- BaMgSi (No. 194): ML-r2SCAN phonon-limited resistivity at 300 K 106 μΩ cm